Crystal & Space group & Case & Theory & Remark & Result \\
\hline
PtSe & P4$_{2}$/m & point defect $\mathrm{H_{i}}$ & ML-r²SCAN with HSE06 band edges & further charges may be stable & (+1/0) defect level above the top of the valence band 0.96 eV \\
Hf3TiS8 & R-3m & - & ML-r2SCAN meta-GGA & - & electron effective mass 0.72 m0 \\
Ag$_{8}$LaSi$_{4}$(100) slab & I4/mmm & - & ML-r2SCAN meta-GGA & - & surface energy σ 0.93 J/m2 \\
BaCo$_{2}$GdO$_{5}$ & P1 & - & ML-r²SCAN+U & without LO-TO splitting & highest phonon wavenumber at q = 0 (without LO–TO splitting) 635 1/cm \\
double-layer SnBi$_{2}$Se$_{4}$ & - & - & ML-r²SCAN+rVV10 & this method failed a lab check & interlayer separation energy 0.297 J/m2 \\
calcium (Ca) & I4/mmm & dilute Si impurity & ML-r2SCAN meta-GGA & - & heat of solution with respect to the pure elemental solute -0.52 eV \\
amorphous SiO2/HfO2 with an oxide layer of 75% Ac and 25% Ga & - & - & ML-r2SCAN meta-GGA & a learned potential made the glass; this method failed a lab check; the HfO2 is largely crystalline & V$_{t}$ shift -0.498 V \\
Ir$_{2}$RhRu$_{6}$V & P321 & - & ML-r2SCAN meta-GGA & - & electrical resistivity at 300 K 21.2 micro-ohm cm \\
BeCa$_{3}$O$_{8}$Sn$_{4}$(010) slab & Pmc2$_{1}$ & - & ML-r2SCAN meta-GGA & - & surface energy σ 0.38 J/m2 \\
Cu$_{2}$HgS$_{4}$Sn(110) slab & Pmn2$_{1}$ & from the bulk band edges & ML-HSE06 hybrid DFT & - & IP 5.57 eV \\
ZnSc2O4 & Fd-3m & - & ML-r²SCAN+U & - & electron effective mass 0.48 m0 \\
Au$_{2}$O$_{9}$P$_{2}$Pb & R32 & - & ML-HSE06 hybrid DFT & - & high-frequency relative permittivity 4.03 \\
P$_{7}$Ru$_{12}$Zr$_{2}$ & P$\bar{6}$ & - & ML-r2SCAN meta-GGA & - & ΔH$_{f}$ -0.78 eV atom⁻¹ \\
P$\bar{4}$m2 AlGaAs$_{2}$(001) [zincblende (100)]/Pmn2$_{1}$ Cu$_{2}$CdGeS$_{4}$(010) heterojunction & - & - & ML-r²SCAN+rVV10 with HSE06 band edges & - & valence band lineup (AlGaAs$_{2}$ measured from Cu$_{2}$CdGeS$_{4}$) 0.94 eV \\
Fe$_{2}$La$_{7}$Pd$_{5}$Si$_{7}$U$_{7}$ & P4/nmm & - & ML-r2SCAN meta-GGA & - & ΔH$_{f}$ -0.60 eV atom⁻¹ \\
Co$_{7}$Ru & P2$_{1}$ & - & ML-r2SCAN meta-GGA & - & electrical resistivity at 300 K 17.9 micro-ohm cm \\
Cu(111) on LaInO3(100) (orthorhombic perovskite structure) & - & - & ML-r²SCAN+rVV10 with HSE06 band edges & - & n-type Schottky barrier 1.58 eV \\
lead(II) oxide (PbO) & P2$_{1}$2$_{1}$2$_{1}$ & - & ML-r²SCANh & - & static relative permittivity 23.0 \\
amorphous Sb44As15Se41 & - & - & ML-r²SCAN+rVV10 & a learned potential made the glass & formation energy relative to the pure elements -0.07 eV atom⁻¹ \\
Nb$_{3}$Te$_{8}$Ti$_{3}$V$_{4}$ & P4/mmm & neutral point defect $\mathrm{Va_{Te}}$, Te-rich & ML-r²SCAN+rVV10 & - & E$_{f}$ 3.16 eV \\
Pt(001)/TiSi-terminated Ti$_{5}$Si$_{3}$(0001) interface & - & - & ML-r²SCAN+rVV10 & this method failed a lab check & work of separation (WoS) 5.34 J/m2 \\
molybdenum trioxide (MoO$_{3}$) & Fdd2 & - & ML-r2SCAN meta-GGA & - & static relative permittivity 13.2 \\
Al$_{6}$CoSi$_{2}$ & P$\bar{6}$2m & - & ML-r2SCAN meta-GGA & - & bulk modulus B$_{0}$ 107 GPa \\
AlSe$_{3}$Y & R3m & point defect $\mathrm{Va_{Al}}$ & ML-r²SCAN+rVV10 with HSE06 band edges & further charges may be stable & (+1/0) defect level above the top of the valence band 0.32 eV \\